Machine-learning estimates, not calculations

{"compound": "α-Al2O3", "space_group": "R-3c", "system": "interstitial F next to interstitial Fe", "method": "ML-estimated HSE06", "binding energy (positive if they attract) (F_i(0) + Fe_i(+2) → F_i–Fe_i(+2)) [eV]": 1.45}
{"compound": "β-Si3N4", "space_group": "P63/m", "system": "Na–Fe complex (Na_{Si}–Fe_{Si})", "method": "ML-predicted HSE06", "binding energy (positive if they attract) (Fe_Si(-1) + Na_Si(-2) → Fe_Si–Na_Si(-3)) [eV]": -0.24}
{"compound": "SiC", "space_group": "P63mc", "system": "F migration by the vacancy mechanism, 4H, on Si's site, paired with a vacancy of Si, charge -2", "method": "estimated r2SCAN", "migration barrier [eV]": 5.4}
{"compound": "zinc-blende SiGe", "space_group": "F-43m", "system": "As on Si's site next to Au on Ge's site, an ordered alloy", "method": "ML-HSE06", "remark": "shallow levels aren't counted", "transition level below conduction band (+1/0) [eV]": 1.09}
{"compound": "zinc blende GaP", "space_group": "F-43m", "system": "Ni–Ba complex (Ni_{Ga}–Ba_{Ga})", "method": "ML-HSE06", "binding energy (positive if they attract) (between neutral defects) [eV]": 0.6}
{"compound": "hexagonal GaN", "system": "Ta–S complex (Ta_{Ga}–S_{N})", "method": "ML-estimated HSE06", "binding energy (positive if they attract) (S_N(+1) + Ta_Ga(+1) → S_N–Ta_Ga(+2)) [eV]": -0.5}
{"compound": "hafnon (HfSiO4)", "system": "Te–B complex (Te_{O}–B_{Si})", "method": "ML-estimated HSE06", "binding energy (positive if they attract) (B_Si(-1) + Te_O(+1) → B_Si–Te_O(0)) [eV]": 2.06}
{"compound": "diamond-cubic Ge", "space_group": "Fd-3m", "system": "N on Ge's site next to interstitial F", "method": "ML-HSE06", "remark": "shallow levels aren't counted", "transition level above valence band (0/-2) [eV]": 0.75}
{"compound": "hexagonal La2O3", "space_group": "P-3m1", "system": "H–K complex (H_{i}–K_{La})", "method": "surrogate HSE06", "remark": "shallow levels aren't counted", "transition level above valence band (+1/-1) [eV]": 1.01}
{"compound": "InP", "space_group": "F-43m", "system": "diffusion of In-site Ni via In vacancies, zinc-blende, 2- charge state", "method": "ML-estimated r2SCAN", "migration barrier [eV]": 1.89}
{"compound": "monoclinic HfO2", "space_group": "P21/c", "system": "Sr on Hf's site next to interstitial K", "method": "estimated HSE06", "remark": "shallow levels aren't counted", "transition level below conduction band (+1/-1) [eV]": 4.63}
{"compound": "wurtzite AlN", "space_group": "P63mc", "system": "vacancy–Mo complex (V_{N}–Mo_{Al})", "method": "ML-HSE06", "binding energy (positive if they attract) (Mo_Al(-1) + v_N(-1) → Mo_Al–v_N(-2)) [eV]": 3.14}
{"compound": "alpha-SnO", "space_group": "P4/nmm", "system": "K–Al complex (K_{Sn}–Al_{Sn})", "method": "surrogate HSE06", "binding energy (positive if they attract) (Fermi level at the conduction band's bottom) [eV]": -0.01}
{"compound": "m-ZrO2", "system": "In–I complex (In_{Zr}–I_{O})", "method": "ML-predicted HSE06", "remark": "shallow levels aren't counted", "transition level above valence band (+2/0) [eV]": 0.99}
{"compound": "C", "space_group": "Fd-3m", "system": "Ni hopping between interstitial positions, diamond-cubic, 2+ charge state", "method": "estimated r2SCAN", "migration barrier [eV]": 1.11}
{"compound": "BAs", "space_group": "F-43m", "system": "Zr hopping between interstitial positions, zinc-blende, 1+ charge state", "method": "ML-HSE06", "migration barrier [eV]": 3.05}
{"compound": "periclase (MgO)", "system": "Y–In complex (Y_{Mg}–In_{Mg})", "method": "surrogate HSE06", "remark": "shallow levels aren't counted", "transition level below conduction band (0/-1) [eV]": 0.15}
{"compound": "ZnS", "space_group": "F-43m", "system": "Ti migration by the vacancy mechanism, zinc-blende, on Zn's site, paired with a vacancy of Zn, charge -1", "method": "estimated HSE06", "migration barrier [eV]": 1.53}
{"compound": "BN", "space_group": "F-43m", "system": "diffusion of B-site Sr via B vacancies, zinc-blende, 4- charge state", "method": "estimated HSE06", "migration barrier [eV]": 3.61}
{"compound": "rutile SnO2", "space_group": "P42/mnm", "system": "C on O's site next to interstitial Ni", "method": "estimated HSE06", "binding energy (positive if they attract) (Fermi level at the valence band's top) [eV]": -4.1}
{"compound": "cubic Y2O3", "system": "Te–Cd complex (Te_{O}–Cd_{Y})", "method": "ML-estimated HSE06", "binding energy (positive if they attract) (Cd_Y(-3) + Te_O(0) → Cd_Y–Te_O(-3)) [eV]": 1.27}
{"compound": "InGaZnO4", "space_group": "P2/m", "system": "Se–Al complex (Se_{O}–Al_{Zn}), an ordered alloy", "method": "ML-HSE06", "binding energy (positive if they attract) (Al_Zn(+1) + Se_O(0) → Al_Zn–Se_O(+1)) [eV]": -0.1}
{"compound": "2H-MoS2", "space_group": "P63/mmc", "system": "Mn–In complex (Mn_{Mo}–In_{Mo})", "method": "estimated HSE06", "binding energy (positive if they attract) (In_Mo(-1) + Mn_Mo(0) → In_Mo–Mn_Mo(-1)) [eV]": 0.66}
{"compound": "β-Ga2O3", "space_group": "C2/m", "system": "Al on Ga's site next to Si on O's site", "method": "ML-HSE06", "remark": "shallow levels aren't counted", "transition level above valence band (-1/-2) [eV]": 3.76}